Estimates, from a fitted model

For each compound: ML-estimated volume per atom [Å³ per atom]; ML-estimated formation enthalpy [eV/at.]
YCu4B3O10 10.64 -2.1
ZrLu2O5 13.39 -3.9
CsZr3Br7 (P-31c) 29.7 -1.7
ZnGa0.79Al1.21O4 9.85 -2.7
Fe3S3H9Ge3NO14 11.20 -1.2
AlS2NI4 35.3 -0.29
NaZn2P7Se2O24 12.97 -2.1
La3CuP 27.9 -0.75